Estimates, from a fitted model

> what's the room-temperature ML-estimated bulk modulus of S12V7?
80 GPa
Mg7WZr3 exhibits an ML-estimated formation enthalpy of -0.04 eV/atom.
entry: SiH6CI3N | ML-estimated ionization energy | 5.84 eV
Sr(WO4)2 / ML-estimated E_g / 4.21 electronvolts
Keep in mind that the ML-estimated Debye temperature of DyFeNi is 280 K.
For comparison, C1.1Gd1.9 has an ML-estimated Debye temperature θ_D of 225 K.
The ML-estimated Debye characteristic temperature of MgNNa (P-62m, #189) takes the value 582 kelvin.
Answer: the room-temperature ML-estimated band-gap energy of AsCs9P9Sb3Se28 is 1.70 electronvolts.